Estimates for ideal, clean interfaces

crystal, method, remark, W_sep [J/m2]
orthorhombic FeB (210) on top of orthorhombic CuTe (001), ML-estimated r2SCAN+rVV10, -, 0.6
monoclinic Pt3Si (10-1) on top of cubic Ge (110), ML-estimated r2SCAN+rVV10, this method failed a lab check: work of separation, 2.7
Rh (111) on a HfSi2 (111) (C49 structure) substrate, ML-estimated r2SCAN+rVV10, "this method has passed no lab check, and failed one on pairs that react", 4.9
cubic ErSb (100) on top of cubic VN (100), ML-estimated r2SCAN+rVV10, -, 1.2
3C-Ag (100) on top of pyrite-type PdAs2 (110), ML-estimated r2SCAN+rVV10, -, 1.6
tetragonal AlInP2 (001) [zincblende (100)] on top of tetragonal AlGaAs2 (001) [zincblende (100)], ML-estimated r2SCAN+rVV10, -, 1.3
cubic Ti2C (110) on top of tetragonal Mo3B2 (110), ML-estimated r2SCAN+rVV10, -, 6.3
Im-3m Ta(100) on Cmcm SnSe(010), ML-estimated r2SCAN+rVV10, this method failed a lab check: work of separation, 2.8
tetragonal Co2B (110) on top of bct In (001), ML-estimated r2SCAN+rVV10, -, 3.1
simple cubic Po (100) on top of rhombohedral RbPrSe2 (10-11), ML-estimated r2SCAN+rVV10, this method failed a lab check: work of separation, 0.3